# Output of a DFT surrogate for real and hypothetical materials (not calculations)

| Crystal | Space group | Theory | Remark | Highest zone-center phonon [cm-1] |
|---|---|---|---|---|
| Lu7 O16 Sm1 Zn4 | Pmn21, #31 | ML-DFT-r2SCAN | without LO-TO splitting | 647 |
| Fr3 O8 P2 Pd1 Rb1 | Pc, #7 | ML-DFT-r2SCAN | without LO-TO splitting | 1094 |
| Hg1 Ni1 O6 Os1 | P312, #149 | ML-r2SCAN+U | without LO-TO splitting | 737 |
| Ga1 In2 Np1 O12 Ru1 Sc1 | R3m, #160 | ML-DFT-r2SCAN | without LO-TO splitting | 769 |
| Al1 Li1 Pt1 Ti1 | F-43m, #216 | ML-r2SCAN+rVV10 | without LO-TO splitting | 440 |
| K2Ni3F8 | Pbcm | ML-r2SCAN+U | without LO-TO splitting | 500 |
| Ge1 S1 Te6 Y4 | P-1, #2 | ML-r2SCAN+rVV10 | without LO-TO splitting | 246 |
| O6 Pb1 Pu1 Ti1 | P-31c, #163 | ML-DFT-r2SCAN | without LO-TO splitting | 679 |
| Ba3 Cr1 O9 Ta2 | C2/m, #12 | ML-r2SCAN+U | without LO-TO splitting | 807 |
| HfZr2TiO8 | P-1 | ML-DFT-r2SCAN | without LO-TO splitting | 780 |
| Au1 Fe1 O2 | P63/mmc, #194 | ML-r2SCAN+U | without LO-TO splitting | 673 |
| HfSiGeO6 | P-6m2 | ML-DFT-r2SCAN | without LO-TO splitting | 885 |